Neural-network predictions (not simulated directly):

When sulfur vacancy (v_S) diffusion in Tb2MgS4 (#29) (ion charge: -2, path: the easiest) is calculated with ML-HSE06 on a learned potential's paths, the migration barrier is 1.12 eV.

We ran ML-HSE06 + spin-orbit coupling on the junction between ZnS1−xSex (x = 0.875) and InxAl1−xP (x = 0.5) on GaAs(001) (remark: this method failed a lab check) and found that its electron barrier from the first layer into the second is 0.08 eV.

We ran ML-DFT (r2SCAN) on Ca3CePt4 (#139) and found that its formation energy is -1.03 eV per atom.

We ran ML-DFT (r2SCAN) on the (0001) Ta2AgZn3 surface (#194) and found that its surface energy is 1.95 J/m².